Learned estimates of DFT results.

Crystal  Symmetry  Case  Functional  Result
SrC2O2N2(01-12) slab  No. 161  -  ML-r²SCAN  oxygen adsorption energy calculated with the r²SCAN functional 2.30 eV
FeNbO4(010) slab  No. 65  -  an ML model of the study of adsorption in HSE06+D4 (starting from r2SCAN's structures)  E_ads(O) from HSE06+D4 3.63 eV
Ca3Ag2Sn(130) slab  No. 63  -  ML-RPBE  C adsorption energy (RPBE) 3.15 eV
ZrLaSi(101) slab  No. 62  -  ML-r²SCAN  r2SCAN-calculated adsorption energy E_ads for CH3 -0.29 eV
InSi4P2N  Pccn  (021) surface  ML-r²SCAN  sulfur adsorption energy calculated with the r²SCAN functional -1.21 eV
CuW3S4  P-1  (22-1) surface  ML-RPBE  RPBE-calculated adsorption energy E_ads for CO -1.14 eV
Cd2SiSnS6  P-1  (011) surface  ML-r²SCAN  hydrogen adsorption energy calculated with the r²SCAN functional 0.58 eV
Sm5Ta4Al10Pd6  Pnma  (100) surface  ML-RPBE  RPBE-calculated adsorption energy E_ads for CO -1.87 eV
La4Hf3Fe6P3(12-30) slab  No. 174  -  an ML model of the study of adsorption in HSE06+D4 (starting from r2SCAN+rVV10's structures)  E_ads(H) from HSE06+D4 -1.23 eV
TiMoN2(111) slab  No. 59  -  ML-r²SCAN  oxygen adsorption energy calculated with the r²SCAN functional -2.04 eV
MgAu3In5(20-1) slab  No. 15  -  ML-RPBE  RPBE-calculated adsorption energy E_ads for SH -0.52 eV
BiTi8NbGa26AlO5(110) slab  No. 107  -  an ML model of the study of adsorption in HSE06+D4 (starting from r2SCAN's structures)  E_ads of NH3 (HSE06+D4) -1.20 eV
Sc7InBi8Te24(210) slab  No. 212  -  an ML model of the study of adsorption in HSE06 (starting from r2SCAN+rVV10's structures)  ΔE_ads(CO) at the HSE06 level -0.57 eV
NiZr12Sn3O32  I-42m  (312) surface  an ML model of the study of adsorption in HSE06 (starting from r2SCAN's structures)  energy of fluorine adsorption with the Heyd–Scuseria–Ernzerhof (HSE06) functional 0.60 eV
Au2In2Sn(01-11) slab  No. 164  -  ML-RPBE  RPBE-calculated adsorption energy E_ads for HCOO -0.86 eV
ScHf3N2  P63/mmc  (10-10) surface  an ML model of the study of adsorption in HSE06+D4 (starting from r2SCAN's structures)  E_ads of H2O (HSE06+D4) -1.34 eV